Estimates for ideal, clean interfaces

crystal; method; remark; work of separation [J/m²]
film of pyrochlore Bi2Ir2O7 (100) on β-Ta2N (10-10); ML-estimated r2SCAN+rVV10; -; 5
Al(111) on Ti-ended Ti2AlC(0001) (211 MAX structure); ML-estimated r2SCAN+rVV10; this method has passed no lab check, and failed one on pairs that react; 3.7
film of MgCu2-type YPt2 (110) on orthorhombic AlGaN2 (100) [wurtzite (11-20)]; ML-estimated r2SCAN+rVV10; this method failed a lab check: work of separation; 2.2
Ca (001) in contact with rock salt-type KBr (110); ML-estimated r2SCAN+rVV10; this method failed a lab check: a work of adhesion's change between two substrates; 0.4
film of hexagonal MoN (10-10) on cubic ZnSe (100); ML-estimated r2SCAN+rVV10; this method failed a lab check: work of separation; 1.4
film of rhombohedral Y2C (10-14) on cubic ZrN (100); ML-estimated r2SCAN+rVV10; -; 2
film of cubic LaRh2 (100) on tetragonal SrWO4 (001); ML-estimated r2SCAN+rVV10; this method failed a lab check: work of separation; 1.1
film of 3C-Ag (111) on tetragonal MnGa (001); ML-estimated r2SCAN+rVV10; -; 2.5
film of hexagonal Ru2B3 (10-12) on tetragonal Pt2Si (112); ML-estimated r2SCAN+rVV10; -; 3.2
film of rutile-type IrO2 (110) on tetragonal Zr2Ni (101); ML-estimated r2SCAN+rVV10; -; 5.7
film of B2 YbIn (110) on orthorhombic IrSi (010); ML-estimated r2SCAN+rVV10; -; 2.9
film of orthorhombic Ta3S2 (010) on cubic HfPdSn (110); ML-estimated r2SCAN+rVV10; this method failed a lab check: work of separation; 1.2